Formula & Functional & Remark & Result \\
\hline
SrSnO3/PbGeO3 heterostructure on LaScO3(001) & an ML model of a dielectric-dependent hybrid + spin-orbit coupling & this method failed a lab check & conduction-band offset (PbGeO3 minus SrSnO3) -1.93 eV \\
SrTiO3/LaYO3 heterostructure on BiInO3(001) & an ML model of a dielectric-dependent hybrid + spin-orbit coupling & this method failed a lab check & conduction-band offset (LaYO3 minus SrTiO3) 3.15 eV \\
β-Al0.25Ga1.75O3/β-Al0.75In0.5Ga0.75O3 on β-AlIn0.25Ga0.75O3(001) & an ML model of a dielectric-dependent hybrid + spin-orbit coupling & this method failed a lab check & conduction-band offset (β-Al0.75In0.5Ga0.75O3 minus β-Al0.25Ga1.75O3) -0.17 eV \\
CaZrO3/KNbO3 heterostructure on KTaO3(001) & an ML model of a dielectric-dependent hybrid + spin-orbit coupling & this method failed a lab check & conduction-band offset (KNbO3 minus CaZrO3) -2.83 eV \\
SrZr0.75Ge0.25O3/CaZrO3 on K0.5Ag0.5Ta0.75Sb0.25O3(001) & an ML model of a dielectric-dependent hybrid + spin-orbit coupling & this method failed a lab check & conduction-band offset (CaZrO3 minus SrZr0.75Ge0.25O3) 0.04 eV \\
Ba0.5Pb0.5HfO3/LaSc0.5In0.5O3 heterostructure on Ba0.5Pb0.5Sn0.5Ti0.5O3(001) & an ML model of a dielectric-dependent hybrid + spin-orbit coupling & this method failed a lab check & conduction-band offset (LaSc0.5In0.5O3 minus Ba0.5Pb0.5HfO3) 1.87 eV \\
β-Al0.75Ga1.25O3/β-Al1.25In0.25Ga0.5O3 heterostructure on β-Al0.25Ga1.75O3(010) & an ML model of a dielectric-dependent hybrid + spin-orbit coupling & this method failed a lab check & conduction-band offset (β-Al1.25In0.25Ga0.5O3 minus β-Al0.75Ga1.25O3) -0.05 eV \\
BaSn0.5Ti0.5O3/LaScO3 heterostructure on KSbO3(001) & an ML model of a dielectric-dependent hybrid + spin-orbit coupling & this method failed a lab check & conduction-band offset (LaScO3 minus BaSn0.5Ti0.5O3) 1.39 eV \\